ML estimates for possibly hypothetical materials (not simulated directly):

an ML model of a dielectric-dependent hybrid + spin-orbit coupling gives a β-(AlxGa1−x)2O3 (x = 0.75)/β-(AlxGa1−x)2O3 (x = 0.375) heterostructure, coherently strained to (010)-oriented β-AlGaO3 (remark: this method failed a lab check) a CBO (β-Al0.75Ga1.25O3 relative to β-Al1.5Ga0.5O3) of -0.74 eV.
ML-HSE06 hybrid DFT predicts that a Nd dopant on a Sr site (Nd_Sr) in SrSnTeO6 [P312] (remark: further charges may be stable; 4f levels left out) has a (0/+1) charge transition level above the VBM of 4.29 eV.
ML-HSE06 hybrid DFT gives CsSb7Te8Se8F48 [Immm] an estimated band gap of 2.82 eV.
ML-r2SCAN meta-GGA gives the a-SiO2/a-HfO2 interface with Ho–Tc oxide interlayer (cation ratio 75:25) (remark: a learned potential made the glass; this method failed a lab check; the HfO2 is largely crystalline) a shift in threshold voltage of -0.303 V.
ML-RPBE predicts that a (114) slab of Ta-Ni-Au compound TaNi3Au4 [I4/mmm] has an energy of hydrogen adsorption with the revised Perdew–Burke–Ernzerhof (RPBE) functional of -0.28 eV.
ML-r²SCAN+rVV10 predicts that HgAs2Se4 (2L) (remark: this method failed a lab check) has a separation energy per unit area of 0.342 J m⁻².
ML-HSE06 hybrid DFT gives a (110) slab of lanthanum gold arsenide (La3Au3As4) [I-43d] (from the bulk band edges) a VBM depth below vacuum of 4.69 eV.
ML-r2SCAN meta-GGA predicts that LaScSiS [Cmcm] has a heat of formation of -1.58 eV/atom.
ML-r²SCAN+rVV10 with HSE06 band edges gives a La2O3(0001) (P-3m1)/PbBr2(100) (Pnma) heterostructure a VBO (La2O3 relative to PbBr2) of 0.43 eV.
ML-r²SCAN with HSE06's shift gives a-Ge–Si–As–Sb (22 at.% Ge, 43 at.% Si, 5 at.% As and 30 at.% Sb) (remark: a learned potential made the glass; this method failed a lab check) an estimated optical gap E_opt from Tauc extrapolation of 0.57 eV.
ML-r2SCAN meta-GGA predicts that the Ca-Al-Sn compound Ca2Al3Sn [Cm] has a G of 30.4 GPa.
ML-r2SCAN meta-GGA gives the (001) surface of HfO7 [Immm] a surface energy per unit area of 0.12 J m⁻².
ML-r2SCAN meta-GGA gives samarium pyrogermanate [C2/m] a hole mass of 3.3 m_0.
ML-HSE06 + spin-orbit coupling predicts that In0.9375Al0.0625As/Al0.6875Ga0.3125Sb on In0.125Al0.875Sb(001) (remark: this method failed a lab check) has a VBO (In0.9375Al0.0625As relative to Al0.6875Ga0.3125Sb) of -0.22 eV.
ML-r²SCAN with HSE06 band edges gives a Cl dopant on an O site (Cl_O) in strontium metaniobate [P2_1/c] (in the growth environment that most promotes this defect) (remark: further charges may be stable) a ΔHf (EF = E_VBM + Eg/2) of 0.37 eV.
ML-r²SCAN+rVV10 gives MgCl2 (2L) (remark: this method failed a lab check) a separation energy per unit area of 0.168 J m⁻².